Estimated by a model fitted to DFT

* monoclinic HfO2, complex of one C atom in place of a host O atom and Na substituting for Hf at nearest-neighbour separation: estimated HSE06 (remark: shallow levels aren't counted) ε(0/-1) measured down from the conduction band edge 1.98 eV
* silicon, C on Si's site next to P on Si's site: estimated HSE06 (remark: shallow levels aren't counted) E_C − ε(+1/0) 0.48 eV